Q: What does ML-DFT (r2SCAN) give for Ni0.59Mg0.2B0.15Si0.06 metallic glass (remark: a learned potential made the glass; the modulus is about 15% above a fully relaxed glass's)?
A: The Young's modulus E is 110 GPa.

Task: estimate the ML-r2SCAN+rVV10 result for a-Hf0.7In0.3O1.85 (remark: a learned potential made the glass).
Answer: Young's modulus E 136 GPa

Task: estimate the ML-r2SCAN+rVV10 result for a-Nb0.86Si0.14O2.43 (remark: a learned potential made the glass).
Answer: Young's modulus E 62 GPa

Task: estimate the ML-r2SCAN+rVV10 result for amorphous Na45Sr21Sn21Al13 oxide (remark: a learned potential made the glass).
Answer: Young's modulus E 61 GPa